Rough figures, taken from calculations and perturbed at random.

Here the charge-state transition level (0/−) referenced to the VBM for the complex formed by the Li interstitial and a monovacancy (Liᵢ–V_Ge) in diamond-cubic Ge (remark: the atom fills the vacancy) is given by approximate HSE as about 0.22 eV.
The charge-state transition level (+/0) referenced to the VBM that approximate PBE0 assigns to the complex formed by a Si vacancy and a substitutional P impurity at the Si site (VSi–PSi) in alpha-quartz SiO₂ (remark: P_Si–v_Si(+1) may not be converged) is 2.4 eV.
Modelling the complex formed by a native C interstitial and a substitutional Ti impurity at the Si site (Cᵢ–Ti_Si) in 4H-SiC with approximate HSE, one finds that the charge-state transition level (0/−) referenced to the VBM is about 2.80 eV.
Estimated charge-state transition level (2−/3−) referenced to the VBM for the complex formed by a substitutional Zn impurity at the Sn site and a substitutional Zn impurity at the Sn site (ZnSn–ZnSn) in tetragonal rutile SnO₂ (remark: the host may rearrange around Zn_Sn–Zn_Sn(-2)) (approximate PBE0): 2.69 eV.
Evaluating the charge-state transition level (−/2−) referenced to the VBM for the complex formed by the C interstitial and a substitutional Au dopant (Cᵢ–Au_Si) in diamond cubic Si (Fd3̄m, no. 227) (remark: Au_Si–C_i(-1) can rearrange into a lower defect; Au_Si–C_i can rearrange into a lower defect) with approximate HSE gives about 0.5 eV.
For P on Si's site next to Zn on Si's site in diamond cubic Si (Fd-3m) (remark: at or just beyond a band edge in HSE06), we find the approximate r²SCAN charge-state transition level (+/0) referenced to the VBM to be about -0.08 eV.
[approximate HSE] The charge-state transition level (4+/2+) referenced to the VBM for N on O's site next to a vacancy of O in cubic Y2O3 (Ia-3) is 1.7 eV.
When the complex formed by a substitutional La impurity at the Zr site and a substitutional C impurity at the O site (LaZr–CO) in monoclinic ZrO₂ is treated with approximate HSE, the charge-state transition level (3+/0) referenced to the VBM is 3.4 eV.
If approximate PBE0 is used for the complex formed by a substitutional N impurity at the O site and a substitutional C impurity at the O site (NO–CO) in low quartz (SiO₂) (remark: C_O–N_O(+3) may not be converged; the host may rearrange around C_O–N_O(+3)), the resulting charge-state transition level (3+/+) referenced to the VBM is about 1.82 eV.
The approximate PBE0 result for the charge-state transition level (7+/5+) referenced to the VBM of the complex formed by the H interstitial and a substitutional C impurity at the O site (Hᵢ–C_O) in c-In₂O₃ (remark: C_O–H_i(+7) may not be converged; the host may rearrange around C_O–H_i(+5); C_O–H_i(+5) may not be converged) is 1.2 eV.
Approximate r²SCAN predicts the charge-state transition level (+/0) referenced to the VBM for Be on Ga's site next to Si on Ga's site in beta-Ga2O3 (C2/m) to be 0.40 eV.
What does approximate r²SCAN give for the charge-state transition level (−/2−) referenced to the VBM of the complex formed by the F interstitial and a substitutional Mg impurity at the In site (Fᵢ–Mg_In) in c-In₂O₃ (remark: Mg_In–F_i can rearrange into a lower defect)? 1.25 eV.
The table lists the approximate r²SCAN charge-state transition level (−/3−) referenced to the VBM for the complex formed by a substitutional Ge impurity at the Si site and a substitutional B impurity at the Si site (GeSi–BSi) in quartz (SiO₂) (P3₂21, no. 154) (remark: the host may rearrange around B_Si–Ge_Si(-3); some electrons of B_Si–Ge_Si(-3) may be the host's own; B_Si–Ge_Si(-3) may not be converged) as 5.9 eV.
This section concerns the complex formed by a substitutional Ta impurity at the Zr site and a substitutional Cl impurity at the O site (TaZr–ClO) in m-ZrO₂, whose charge-state transition level (+/0) referenced to the VBM in approximate r²SCAN is about 3.9 eV.
